Properties predicted by machine learning for known or invented materials.

Tl$_{2}$ZrF$_{6}$ in Immm, No. 71; ML-r²SCAN+U shifted to the HSE06 gap; direct absorption onset at α = 10 μm⁻¹ 5.9 eV
Ti4Si5O15 in P-1; ML-r²SCAN+U shifted to the HSE06 gap; direct absorption onset at α = 10 μm⁻¹ 2.8 eV